ML estimates for possibly hypothetical materials

According to ML-r2SCAN+rVV10, RbSbO3 [R-3] has an effective mass of electrons of 0.43 m_0.
According to ML-r2SCAN+rVV10, C10H10N4O2S2 [P-1] has an effective mass of electrons of 4.3 m_0.
According to ML-r2SCAN meta-GGA, KTcS₅P [C2/c] has an effective mass of electrons of 4.1 m_0.
According to ML-r2SCAN+rVV10, AcLa₂Na₃Se₆ [C2/m] has an effective mass of electrons of 0.63 m_0.
At the ML-r2SCAN+rVV10 level, Dy₂Te₄Pb₅Se₃S [P23] shows an effective mass of electrons of 0.68 m_0.
At the ML-r2SCAN meta-GGA level, Nd4Ge3S12 [R3c] shows an effective mass of electrons of 2.76 m_0.
At the ML-r2SCAN meta-GGA level, K₂BeCdSi₂NiO₈ [P-1] shows an effective mass of electrons of 0.78 m_0.
At the ML-r2SCAN meta-GGA level, CuK₇Si₈ [Pa-3] shows an effective mass of electrons of 1.53 m_0.